Machine-learning estimates, not calculations

formula	method	remark	work of separation [J/m²]
rhombohedral RbLuSe2(10-14) on a trigonal Ho2O2Se(01-11) substrate	estimated r2SCAN+rVV10	-	0.57
Cu(111)/fluorite-type PbF2(110)	estimated r2SCAN+rVV10	this method failed a lab check: a work of adhesion's change between two substrates	0.51